# ML estimates for possibly hypothetical materials (not first-principles results)

Within an ML model of a calculation of effective masses (r2SCAN on HSE06's structure, without spin-orbit coupling), NbSiN3 (No. 12) is found to have a mean hole mass of 1.18 mₑ. A (13-41)-oriented surface of HfMo6V (No. 166) was studied in ML-DFT (PBEsol), where its surface energy equals 3.14 J/m2. I4/mmm HfH2(101) on I-42d CuPN2(110) was studied in ML-r2SCAN+rVV10 with HSE06 band edges (remark: this method failed a lab check), where its electron barrier equals 2.06 eV. Within ML-r2SCAN+rVV10 with HSE06 band edges, SnSe monolayer/PdBi2 (remark: this method failed a lab check) is found to have an electron barrier of 0.60 eV. Within ML-DFT (r2SCAN), Ba5Cu2In (No. 140) is found to have a bulk modulus of 17.4 GPa. a PdSi/O-terminated diamond (001) Schottky contact was studied in ML-r2SCAN with HSE06 band edges (remark: this method failed a lab check), where its electron barrier equals 2.96 eV. non-crystalline Ga5Si15Te8Se72 was studied in ML-hybrid DFT (HSE06) (remark: a learned potential made the glass), where its predicted gap without tail states equals 2.11 eV. Within ML-r2SCAN+rVV10, a (110)-oriented surface of HfPo4Te (No. 63) is found to have a work function of 4.49 eV. a film of a-Np0.9Al0.1Se2.4 on GaN was studied in ML-r2SCAN with hybrid band edges (remark: a learned potential made the glass; this method failed a lab check), where its electron barrier equals 0.90 eV. Nitrogen substituting for antimony (N_{Sb}) in KSbClF3 (No. 2) was studied in ML-r2SCAN with HSE06 band edges (remark: further charges may be stable), where its transition level above valence band (+1/0) equals 1.35 eV. Within ML-DFT (r2SCAN), a (010)-oriented surface of C16H15NO (No. 1) is found to have a surface energy of 0.04 J/m2. Arsenic substituting for nitrogen (As_{N}) in Mg3N2 (No. 206) was studied in ML-DD-RSH-CAM (remark: further charges may be stable), where its transition level above valence band (+1/0) equals 1.09 eV. Pr3Ag6Si2 (Im-3m) was studied in ML-DFT (r2SCAN) (remark: 4f levels left out), where its predicted band gap equals 0.00 eV. InGaAs2 (100) [zincblende (110)] on top of ScAlN2 (110) [wurtzite (10-10)], lattice match 2 was studied in ML-r2SCAN+rVV10 with HSE06 band edges, where its valence offset (film less substrate) equals 1.77 eV. Within ML-r2SCAN+rVV10, Mn2H8CoMoN2O4 (No. 14) is found to have a hole mass of 7.6 m_e. Rb2GdYTe18 (No. 150) was studied in ML-r2SCAN+rVV10, where its formation energy equals -0.57 eV/atom.